Crystal & Symmetry & Case & Functional & ρc_v [MJ/(m³ K)] \\
\hline
NaPr2(CN2)2F3 & C2/c & at 300 K & ML-DFT (r2SCAN) & 2.3 \\
triclinic Ba3Mg14Zn7Ga6O34 & No. 2 & calculated at 300 K & ML-DFT (r2SCAN) & 2.9 \\
monoclinic Y6Sc2Se2SNO18 & No. 15 & calculated at 300 K & ML-r2SCAN+U & 2.4 \\
monoclinic NiAu2F8 & No. 14 & calculated at 300 K & ML-DFT (r2SCAN) & 2.5 \\
monoclinic ordered Sn0.25Si0.75O2 & No. 4 & calculated at 300 K & ML-DFT (r2SCAN) & 1.8 \\
monoclinic Co2GaF7 & No. 9 & calculated at 300 K & ML-r2SCAN+U & 2.9 \\
rhombohedral AlYTe3 & No. 161 & calculated at 300 K & ML-DFT (r2SCAN) & 1.2 \\
triclinic BaCdAs2O7 & No. 2 & calculated at 300 K & ML-DFT (r2SCAN) & 2.1 \\
orthorhombic C5H6N2 & No. 19 & calculated at 300 K & ML-DFT (r2SCAN) & 1.8 \\
Ba7BiOs4O21 & P3 & at 300 K & ML-DFT (r2SCAN) & 2.2 \\
hexagonal BaMg2Y6O12 & No. 174 & calculated at 300 K & ML-DFT (r2SCAN) & 2.5 \\
monoclinic PdGeSeS2 & No. 12 & calculated at 300 K & ML-r2SCAN+rVV10 & 1.7 \\